Estimates from a network trained on simulations for materials that may not exist.

ML-r²SCAN run on Cd2VO3(PO4) (#4), temp. 300 K finished: κL (isotopically pure) = 1.28 W m-1 K-1
ML-r²SCAN run on (10-10)-oriented AcPdTeO6 surface (#163), from the bulk band edges finished: ionization potential (IP) = 5.23 eV
ML-r²SCAN, from the Fermi surface run on MgInF6 (#225) finished: directionally averaged Drude plasma energy = 1.33 eV
ML-r²SCAN+U run on Ni(VO)2(PO4)2·4H2O (#87), temp. 300 K finished: κL (isotopically pure) = 4.3 W m-1 K-1